InxGa1−xP (x = 0.0625)/ZnS1−xTex (x = 0.4375) interface (substrate: Si0.59375Ge0.40625(001)) / ML-HSE06 + SOC (remark: this method failed a lab check) / valence band offset E_v(In0.0625Ga0.9375P) − E_v(ZnS0.5625Te0.4375): -0.06 eV
As8Cs12In3Sc [Pca21, no. 29] / ML-r²SCAN+rVV10 / shear modulus: 7.8 GPa
Ge–As–Se glass (22 at.% Ge, 19 at.% As and 59 at.% Se) / ML-r²SCAN+rVV10 (remark: a learned potential made the glass) / E_form: -0.13 eV per atom
SrSnO3/BaxSr1−xZrO3 (x = 0.5) interface (substrate: PbSn0.75Ti0.25O3(001)) / an ML model of a dielectric-dependent hybrid + SOC (remark: this method failed a lab check) / valence band offset E_v(SrSnO3) − E_v(Ba0.5Sr0.5ZrO3): -0.21 eV
Si(100) covered by WB2, with interfacial Ir / ML-r²SCAN with HSE06 band edges (remark: this method failed a lab check) / Φ_Bn: 0.58 eV
cubic RuGe(110)/tetragonal BaO2(110), coincidence cell 4 / ML-r²SCAN+rVV10 with HSE06 band edges / valence band offset E_v(RuGe) − E_v(BaO2): 2.10 eV
GeRu3O8 [Immm], (010) surface / ML-r2SCAN / work function Φ: 5.97 eV
Ge with a Sn0.5P0.5O1.5N0.17 overlayer / ML-r²SCAN with hybrid band edges (remark: a learned potential made the glass; this method failed a lab check) / conduction band offset E_c(Sn0.5P0.5O1.5N0.17) − E_c(Ge): 2.56 eV
Au4HfZn3 [P4/mmm, no. 123] / ML-r2SCAN / ω_p: 6.48 eV
(001)-oriented Cs2NO3ScTi surface [P21/m, no. 11] / ML-r²SCAN+rVV10 / ionization potential (IP): 2.31 eV
hexagonal AlN(11-20)/cubic InAs(111)A / ML-r²SCAN+rVV10 with HSE06 band edges / valence band offset E_v(AlN) − E_v(InAs): -2.32 eV
(10-11)-oriented Zr6C3Bi2H4 surface [R-3m, no. 166] / ML-r2SCAN / DFT-r2SCAN adsorption energy of atomic hydrogen: -0.54 eV
LiGeBO4 [I-4] / ML-HSE06 (remark: without LO-TO splitting) / highest Γ-point phonon frequency: 1013 cm-1
Na3O3Sb [I-43m, no. 217], antimony-site chromium (CrSb) / ML-r²SCAN with HSE06 band edges (remark: further charges may be stable) / (0/−1) thermodynamic transition level above the valence band edge: 3.51 eV
B3Fe5 [I4/mcm, no. 140], iron vacancy hopping, path: the easiest / ML-r²SCAN on a learned potential's paths / migration barrier: 1.58 eV
amorphous Te58Zn20Sr18Si4 oxide / ML-r²SCAN+rVV10 (remark: a learned potential made the glass) / gravimetric density: 5.24 g/cm³